Surrogate-model predictions

According to ML-predicted r2SCAN+rVV10, Fm-3m SnTe(110) on Cmc21 Ag2GeS3(110) has a work of separation (WoS) of 0.38 J/m^2.

According to ML-predicted r2SCAN+rVV10, the CrB-type TaB(001)/CsCl-type TmTl(111) interface has a work of separation (WoS) of 2.97 J/m^2.